amorphous Hf92Co8 oxide / ML-r2SCAN with HSE06's shift (remark: a learned potential made the glass; this method failed a lab check) / predicted Tauc gap 4.69 eV
glassy MgO$_{0.47}$N$_{0.35}$ / ML-r2SCAN with HSE06's shift (remark: a learned potential made the glass; this method failed a lab check) / predicted Tauc gap 2.50 eV
glassy Al$_{0.46}$Hf$_{0.31}$Si$_{0.23}$O$_{1.29}$N$_{0.32}$ / ML-r2SCAN with HSE06's shift (remark: a learned potential made the glass; this method failed a lab check) / predicted Tauc gap 4.65 eV
glassy La$_{0.81}$Al$_{0.14}$Hf$_{0.05}$O$_{1.11}$N$_{0.28}$ / ML-r2SCAN with HSE06's shift (remark: a learned potential made the glass; this method failed a lab check) / predicted Tauc gap 3.32 eV
glassy ZrO$_{2}$-SnO$_{2}$-Na$_{2}$O (molar ratio 82.1:15.4:2.6) / ML-r2SCAN with HSE06's shift (remark: a learned potential made the glass; this method failed a lab check) / predicted Tauc gap 4.75 eV
amorphous Ge50P10Sb6S34 / ML-r2SCAN with HSE06's shift (remark: a learned potential made the glass; this method failed a lab check) / predicted Tauc gap 0.53 eV
glassy Hf$_{0.95}$Ti$_{0.05}$O$_{0.8}$N$_{0.8}$ / ML-r2SCAN with HSE06's shift (remark: a learned potential made the glass; this method failed a lab check) / predicted Tauc gap 3.11 eV
glassy Si$_{0.87}$B$_{0.13}$O$_{1.38}$N$_{0.37}$ / ML-r2SCAN with HSE06's shift (remark: a learned potential made the glass; this method failed a lab check) / predicted Tauc gap 5.76 eV
glassy SiO$_{2}$-P$_{2}$O$_{5}$-B$_{2}$O$_{3}$-ZrO$_{2}$ (molar ratio 65.9:15.2:6.7:12.2) / ML-r2SCAN with HSE06's shift (remark: a learned potential made the glass; this method failed a lab check) / predicted Tauc gap 6.17 eV
glassy Te$_{74}$Ga$_{19}$In$_{7}$ / ML-r2SCAN with HSE06's shift (remark: a learned potential made the glass; this method failed a lab check) / predicted Tauc gap 0.73 eV
glassy TiO$_{2}$-MgO (molar ratio 67:33) / ML-r2SCAN with HSE06's shift (remark: a learned potential made the glass; this method failed a lab check) / predicted Tauc gap 4.19 eV
amorphous Si61Na31B8 oxide / ML-r2SCAN with HSE06's shift (remark: a learned potential made the glass; this method failed a lab check) / predicted Tauc gap 6.09 eV
glassy Sb$_{68}$S$_{14}$As$_{10}$Te$_{8}$ / ML-r2SCAN with HSE06's shift (remark: a learned potential made the glass; this method failed a lab check) / predicted Tauc gap 0.28 eV
amorphous Te52Ir48 oxide / ML-r2SCAN with HSE06's shift (remark: a learned potential made the glass; this method failed a lab check) / predicted Tauc gap 3.32 eV
glassy Te$_{62}$S$_{16}$In$_{12}$As$_{10}$ / ML-r2SCAN with HSE06's shift (remark: a learned potential made the glass; this method failed a lab check) / predicted Tauc gap 0.70 eV
amorphous Si49Ba26Nb25 oxide / ML-r2SCAN with HSE06's shift (remark: a learned potential made the glass; this method failed a lab check) / predicted Tauc gap 4.72 eV